Task: estimate the ML-r2SCAN+rVV10 result for MgTl4HgSe8 [P1].
Answer: hole effective mass mh* 1.03 m_e